Values estimated by a neural network for real and hypothetical materials (not first-principles results):

HfScB6Mo2 in Cmcm
functional: ML-r²SCAN
shear modulus μ: 215 GPa

YRh3In3 in Pmmn
functional: ML-PBEsol + spin-orbit coupling
ρ(300 K): 32 μΩ cm

Co65B19Hf16 glass
functional: ML-r²SCAN
remark: a learned potential made the glass; the modulus is about 15% above a fully relaxed glass's
modulus of elasticity: 169 GPa

PtN2S2 in C2/m, O(N) defect
functional: ML-r²SCAN+rVV10 with HSE06 band edges
remark: further charges may be stable
(+/0) level relative to the valence band maximum: 0.6 eV

Zn(0001) on SrF2(110) (fluorite structure)
functional: ML-r²SCAN+rVV10 with HSE06 band edges
Schottky barrier height for electrons: 3.7 eV

Ba14Si5Ag21 in C2/m
functional: ML-r²SCAN
heat of formation: -0.3 eV atom⁻¹

CaAlB3O6F2 in P21/c
functional: ML-r²SCAN
effective mass of holes: 12 mₑ

β-Al0.5In0.25Ga1.25O3/β-Al1.25In0.25Ga0.5O3 interface grown on β-Al0.25In0.25Ga1.5O3(010)
functional: an ML model of a dielectric-dependent hybrid + spin-orbit coupling
remark: this method failed a lab check
conduction band offset (β-Al1.25In0.25Ga0.5O3 relative to β-Al0.5In0.25Ga1.25O3): 0.5 eV

TiCd on amorphous HfO2
functional: ML-r²SCAN
remark: a learned potential made the glass
unrelaxed Wad: 2.0 J/m^2

V35As2N35 in Pmm2
functional: ML-HSE06+D3
heat of formation: -1.2 eV atom⁻¹

Sc14CN4 in Pmm2
functional: ML-r²SCAN
heat of formation: -0.9 eV atom⁻¹

Cu2WTe4 in I-42m, N(Cu) defect, in the growth regime where the defect forms most readily
functional: ML-r²SCAN with HSE06 band edges
remark: further charges may be stable
defect formation energy E^f for a mid-gap Fermi level: 2.7 eV

AgScIrO4 in Imma
functional: ML-r²SCAN
bulk modulus: 148 GPa

Ba6Ag5 in Immm, neutral v(Ba) defect, Ba-rich
functional: ML-r²SCAN
formation energy E_f: 1.1 eV

Y7CdGa16 in Amm2
functional: ML-r²SCAN
predicted bandgap energy: 0.0 eV

Nb5N6(10-10) (P63/mcm) on top of OsP2(101) (Pnnm)
functional: ML-r²SCAN+rVV10 with HSE06 band edges
remark: this method failed a lab check
Schottky barrier height for electrons: 0.6 eV